Estimated by a model fitted to DFT

hexagonal MoSe₂ (0001) on top of rhombohedral CaPdF₆ (01-12) | ML-r²SCAN+rVV10 | work of separation (WoS) 0.3 J/m²
I4/mmm Gd2BiO2(001) on I41/amd YSi2(103) | ML-r²SCAN+rVV10 | work of separation (WoS) 2.01 J/m²
P-6m2 MoP(0001) on P-3m1 Cs2PtC2(10-10) | ML-r²SCAN+rVV10 (remark: this method failed a lab check: work of separation) | work of separation (WoS) 0.89 J/m²
tetragonal ScPO₄ (110) on top of orthorhombic Te₂SO₇ (010) | ML-r²SCAN+rVV10 | work of separation (WoS) 0.31 J/m²